At the ML-r²SCAN level, ZrNi4Sb (F-43m, #216) (remark: without LO-TO splitting) shows a highest Γ-point phonon frequency of 306 1/cm.

According to ML-r²SCAN, SbRhF6 (R-3, #148) (remark: without LO-TO splitting) has a highest Γ-point phonon frequency of 550 1/cm.